Learned estimates of DFT results for real and hypothetical materials (not calculations).

ML-DFT (PBEsol) run on Sc₅Ge₂Te₂ (space group No. 64) finished: volume = 21.1 Å³/atom
ML-DFT (r2SCAN) run on Mg₃Zr₉CoCu₂Ir₉ (space group No. 164) finished: volume = 17.3 Å³/atom
ML-r2SCAN+rVV10 run on Ba₂CaTe₃ (barium calcium telluride) (space group No. 164) finished: volume = 39.1 Å³/atom
ML-DFT (r2SCAN) run on ScAl₅ intermetallic (space group No. 182) finished: volume = 16.9 Å³/atom
ML-DFT (r2SCAN) run on Li₃Sc₃Nb₃InS₆O₃₀ (space group No. 1) finished: volume = 13.3 Å³/atom
ML-DFT (r2SCAN) run on Sc4BN (space group I-43m) finished: volume = 17.0 Å³/atom
ML-r2SCAN+U run on K₂HfSi₃O₉ (space group No. 176) finished: volume = 14.3 Å³/atom
ML-r2SCAN+rVV10 run on SiO(NO₃)₂ (space group No. 14) finished: volume = 12.2 Å³/atom